Estimated by a model fitted to DFT

| formula | theory | remark | work of separation [J/m²] |
|---|---|---|---|
| P4/mmm CuAu(110) on Cmcm SrSn(111) | surrogate r2SCAN+rVV10 | - | 1.88 |
| hexagonal Ti$_{2}$GaC(0001)/HfO$_{2}$(010) [Pbca] | surrogate r2SCAN+rVV10 | this method failed a lab check: work of separation | 3.34 |